ML estimates for known or invented materials (not calculations):

Q: What does ML-r2SCAN+U give for Ni$_2$P$_3$RhO$_8$ in C2/m, no. 12?
A: The highest magnetic moment on any atom is 1.70 μ_B.

Q: What does ML-r²SCAN give for CaZn3O4 in Pmn21 (at 300 K)?
A: The anharmonic phonon linewidth as a percentage of phonon frequency (weighted by heat capacity) is 1.43.

Q: What does ML-r²SCAN give for V$_2$BiYO$_8$ in I-4m2, no. 119?
A: The universal elastic anisotropy (A$_U$) is 2.59.

Q: What does ML-r2SCAN+rVV10 give for HgRbPo in Immm, no. 71?
A: The estimated direct band gap is 0.24 eV.

Q: What does ML-r2SCAN+rVV10 with HSE06 band edges give for Cu$_2$CdGeTe$_4$(001) on a cubic SrZrO$_3$(100) substrate?
A: The CBO (film relative to the substrate) is -2.48 eV.

Q: What does ML-r²SCAN give for Mn$_4$NbCa in R3m, no. 160?
A: The transverse sound velocity is 3.08 km s⁻¹.

Task: estimate the ML-r2SCAN+rVV10 result for WMnSe$_2$ in P-6m2, no. 187.
Answer: modulus of elasticity 96 GPa

Task: estimate the ML-r2SCAN+rVV10 result for Au(100) with a Ta$_2$Si(101) overlayer, fit 3.
Answer: CPD -1.16 eV

Q: What does ML-r2SCAN+rVV10 give for Cd$_3$TaClO$_5$ in Imm2, no. 44 (calculated at 300 K)?
A: The 100 × κ$_C$/(κ$_P$ + κ$_C$) is 13.7.

Q: What does ML-r2SCAN+rVV10 give for Ra4Si3GeSe12 in C2/c (at 300 K)?
A: The cutoff frequency for 90% of the phonon heat transport is 67.2 cm-1.

Task: estimate the ML-r2SCAN+U shifted to the HSE06 gap result for BiZnMn$_3$O$_9$ in P2$_1$/m, no. 11.
Answer: double refraction for 589 nm light 0.248

Q: What does ML-r2SCAN+rVV10 give for Ca3BiAs in Pmmn?
A: The hole mass parallel to the c-axis is 1.75 m0.

Q: What does ML-r²SCAN give for La6ZnIn2 in P-62m?
A: The interband contribution to ε$_2$ at 3 eV is 8.0.

Task: estimate the ML-r²SCAN result for Nd$_2$GeS$_5$ in Pbam, no. 55 (calculated at 300 K).
Answer: lattice thermal conductivity κ$_L$ for 100 nm grains 1.76 W/m-K

Task: estimate the ML-r²SCAN result for ZnMg$_2$Si$_2$GeO$_9$ in R3c, no. 161 (calculated at 300 K).
Answer: κ$_{lat}$ 7.7 W/m-K

Q: What does ML-r²SCAN give for SnRhTa in F-43m, no. 216 (calculated at 300 K)?
A: The thermal-conductivity-weighted median phonon lifetime is 23.4 ps.

Task: estimate the ML-r²SCAN result for OAsTe in P2$_1$, no. 4 (calculated at 300 K).
Answer: median mean free path (MFP) of heat-conducting phonons 16.2 nm

Task: estimate the ML-r2SCAN+rVV10 result for InGa2Sb4 in Immm.
Answer: hyperbolic bandwidth 0.000 eV

Q: What does ML-r²SCAN give for Ca3Ta4Co2Ge5PN2 in Ama2?
A: The Poisson's ratio ν is 0.260.

Q: What does ML-r²SCAN give for Ag$_6$Nb$_8$Li$_3$P$_{12}$ in P4mm, no. 99?
A: The reflectance at 633 nm is 46.6 %.

Task: estimate the ML-r²SCAN result for ordered CuIn$_{0.5}$Ga$_{0.5}$S$_2$ in I-4, no. 82.
Answer: lattice vibrational free energy at 298 K -12 meV atom⁻¹

Task: estimate the ML-r²SCAN result for Mo$_2$CuErO$_8$ in P2$_1$/m, no. 11.
Answer: m$_{dh}$* 5.4 m0

Task: estimate the ML-r²SCAN result for AlCuHf in Cmcm, no. 63 (remark: probably metallic, and in good metals electrons carry most of the heat).
Answer: minimum lattice thermal conductivity κ$_{min}$ 0.95 W/m-K

Q: What does ML-r2SCAN+rVV10 with HSE06 band edges give for Pm-3m YPd3(111) on P-3m1 MgBe2N2(0001) (remark: this method failed a lab check)?
A: The p-type SBH is 1.92 eV.